orthorhombic perovskite BaTiO3(100) grown on SrS2(112) by ML-r2SCAN+rVV10 with HSE06 band edges -> valence-band edge of BaTiO3 above that of SrS2 -3.06 eV
KErTe2(10-14) grown on SnO2(110) by ML-r2SCAN+rVV10 with HSE06 band edges (remark: 4f levels left out) -> valence-band edge of KErTe2 above that of SnO2 3.20 eV